Estimates, from a fitted model

compound | ML-estimated volume modulus [GPa]
Mg1 Pd1 Pr4: 43
RbCr4InO8 (F-43m): 170
Bi3 Br1 O1: 44
Y0.1Bi0.9BrO: 41
Co0.735Fe0.315S: 90
Al1 Er1 Pt1: 130
Ba2SrP2O8: 79
C7 Cr4 Gd4 In1 Li1: 130
FeSb: 80
As4 Si5: 51
ordered Ga0.5In0.5S: 36
Cs1 O8 S3 Y1 (R-3, #148): 23
GaN0.91As0.09: 180
Ge2 Pt3 S8: 32
diiodine trioxide (P21/m, #11): 30
Fe2.925Ca0.081Mg0.0649Co0.0041Al1.9Si3O12: 180